Estimated by a model fitted to DFT

Calculations on the Pnma titanium monosilicide (210)/P4/nmm TaMoN(001) interface with estimated r²SCAN+rVV10 yield a W_sep of 1.58 J/m².
Calculations on Fddd TiGe2(001) on P-4m2 InGaAs2(001) [zincblende (100)] with estimated r²SCAN+rVV10 (remark: this method failed a lab check: work of separation) yield a W_sep of 1.37 J/m².
Calculations on the Pm-3m BaNbO3(100)/Pm-3m potassium nickel trifluoride (100) interface with estimated r²SCAN+rVV10 (remark: this method failed a lab check: work of separation) yield a W_sep of 2.18 J/m².
Calculations on the Pm-3m scandium fluoride (100)/P-42m AgIn5Se8(001) interface with estimated r²SCAN+rVV10 yield a W_sep of 0.32 J/m².
Calculations on P6422 TaSi2(10-11) on R3m InSe(0001) with estimated r²SCAN+rVV10 (remark: this method failed a lab check: work of separation) yield a W_sep of 0.54 J/m².
Calculations on P21/m Ir4Si5(001) on I4/mcm Co2B(110) with estimated r²SCAN+rVV10 yield a W_sep of 4.92 J/m².
With estimated r²SCAN+rVV10, we obtain for Zn(0001) on B-ended MoB2(0001) (rhombohedral MoB2 structure) (remark: this method has passed no lab check, and failed one on pairs that react) a W_sep of 1.65 J/m².
With estimated r²SCAN+rVV10, we obtain for the P213 rhodium silicide (100)/P41212 tellurium dioxide (101) interface (remark: this method failed a lab check: work of separation) a W_sep of 1.25 J/m².
Calculations on the R-3m boron(01-12)/Ibam Ba2ZnSb2(010) interface with estimated r²SCAN+rVV10 yield a W_sep of 1.39 J/m².
Calculations on the Pbam Ru5Si3(010)/Cmcm nickel monoboride (111) interface with estimated r²SCAN+rVV10 yield a W_sep of 3.54 J/m².
With estimated r²SCAN+rVV10, we obtain for I4/mcm Ir3Si(101) on I4/mcm Mo2B(211) a W_sep of 5.22 J/m².
With estimated r²SCAN+rVV10, we obtain for the Fm-3m lead(100)/P63/m Ti3Se4(11-20) interface a W_sep of 0.5 J/m².